Estimates for ideal, clean interfaces

Within ML-estimated r2SCAN+rVV10, Mo3Te4 (10-11) deposited on LaPd3 (111) is found to have a work of separation W_sep of 1.5 J m⁻².

Within ML-estimated r2SCAN+rVV10, Cmcm YSi(001) on R32 Ni3Se2(10-11) is found to have a work of separation W_sep of 1.8 J m⁻².

Within ML-estimated r2SCAN+rVV10, ZnCr2O4 (100) deposited on orthorhombic SrZrO3 (010) is found to have a work of separation W_sep of 2.3 J m⁻².

Nb3Sn (111) deposited on GeSb2Te4 (0001) was studied in ML-estimated r2SCAN+rVV10 (remark: this method failed a lab check: work of separation), where its work of separation W_sep equals 2.4 J m⁻².

Within ML-estimated r2SCAN+rVV10, cubic La (100) deposited on Hf (10-10) is found to have a work of separation W_sep of 2.6 J m⁻².

Within ML-estimated r2SCAN+rVV10, BaZrO3 (110) deposited on AgInS2 (101) is found to have a work of separation W_sep of 1 J m⁻².

RbHoS2 (0001) deposited on SnSe2 (0001) was studied in ML-estimated r2SCAN+rVV10, where its work of separation W_sep equals 0.3 J m⁻².

FeNi3 (111) deposited on TbZn (100) was studied in ML-estimated r2SCAN+rVV10, where its work of separation W_sep equals 3.8 J m⁻².

P-3m1 Nd2O2S(0001) on Pbam Ca2SnO4(010) was studied in ML-estimated r2SCAN+rVV10, where its work of separation W_sep equals 1.4 J m⁻².

Cmcm ZrSi(010) on Im-3m Li(100) was studied in ML-estimated r2SCAN+rVV10, where its work of separation W_sep equals 1.9 J m⁻².

Within ML-estimated r2SCAN+rVV10, I4/mcm Ir3Si(101) on Fm-3m Au(100) is found to have a work of separation W_sep of 3 J m⁻².

AuSn4 (001) deposited on hexagonal C (0001) was studied in ML-estimated r2SCAN+rVV10, where its work of separation W_sep equals 0.3 J m⁻².